# Output of a DFT surrogate for possibly hypothetical materials

- amorphous Se₀.₅₅As₀.₃₅Ge₀.₁: ML-r²SCAN (remark: a learned potential made the glass) static dielectric constant 10.3